Estimated by a model fitted to DFT

Within ML-predicted r²SCAN+rVV10, tetragonal CuAlS$_2$ (110) on top of cubic KCl (110) is found to have an interface separation energy of 0.46 J m-2. cubic BeSe (110) on top of cubic NbRuSb (110) was studied in ML-predicted r²SCAN+rVV10, where its interface separation energy equals 1.02 J m-2. Within ML-predicted r²SCAN+rVV10, B2 TbZn (110) on top of hexagonal PbI$_2$ (0001) (remark: this method failed a lab check: work of separation) is found to have an interface separation energy of 1 J m-2. α-Ti$_3$SiC$_2$ (0001) on top of B2 PrCd (100) was studied in ML-predicted r²SCAN+rVV10, where its interface separation energy equals 3.24 J m-2. the LaAlO$_3$ (10−10) (rhombohedral perovskite structure)–Sr (111) interface was studied in ML-predicted r²SCAN+rVV10 (remark: this method failed a lab check: a work of adhesion's change between two substrates), where its work of interfacial separation per unit area equals 0.94 J m-2. tetragonal Nb$_5$Se$_4$ (110) on top of rhombohedral AlF$_3$ (10-14) was studied in ML-predicted r²SCAN+rVV10 (remark: this method failed a lab check: work of separation), where its interface separation energy equals 0.56 J m-2. the W$_2$B (101) (CuAl2 structure)–Co (0001) interface was studied in ML-predicted r²SCAN+rVV10 (remark: this method has passed no lab check, and failed one on pairs that react), where its work of interfacial separation per unit area equals 5.01 J m-2. hexagonal WC (10-10) on top of cubic CdF$_2$ (110) was studied in ML-predicted r²SCAN+rVV10 (remark: this method failed a lab check: work of separation), where its interface separation energy equals 0.83 J m-2.